| Compound | Space group | Case | Functional | Median mean free path of heat-carrying phonons [nm] |
|---|---|---|---|---|
| Co2UO6 | P42/mnm | at 300 K | ML-r2SCAN meta-GGA | 73 |
| CuCo2(AsO4)2 | P1 | temp. 300 K | ML-r²SCAN+U | 33 |
| Be2VCu2As3O14 | P2_1/m | temp. 300 K | ML-r2SCAN meta-GGA | 32 |
| Cr6Si2MoO14 | P6_3 | temp. 300 K | ML-r2SCAN meta-GGA | 84 |
| CaFe2O4-type SrSc2O4 | - | temp. 300 K | ML-r2SCAN meta-GGA | 30 |
| Be2Sn2Sb3P | C2 | temp. 300 K | ML-r²SCAN+rVV10 | 277 |
| Ca6Al2Cd3P2N6 | Cm | temp. 300 K | ML-r2SCAN meta-GGA | 35 |
| La2MgSiO6 | P2_1/c | temp. 300 K | ML-r2SCAN meta-GGA | 32 |
| BaZn2V2O8 | R-3 | temp. 300 K | ML-r²SCAN+U | 13 |
| ULaO5 | Pbcm | temp. 300 K | ML-r²SCAN+U | 11 |
| ZnTe2 | Pa-3 | temp. 300 K | ML-r²SCAN+rVV10 | 7 |
| SrMg3(V2O7)2 | P2_1/c | temp. 300 K | ML-r2SCAN meta-GGA | 28 |
| SrRu2(As2O7)2 | P-1 | temp. 300 K | ML-r2SCAN meta-GGA | 7 |
| Sm2MnSiO6 | P2_1/c | temp. 300 K | ML-r²SCAN+U | 45 |
| V3Fe3B6Sb2S21 | P-1 | at 300 K | ML-r²SCAN+rVV10 | 33 |
| Ba4Mg4O11 | Cmmm | at 300 K | ML-r²SCAN+U | 25 |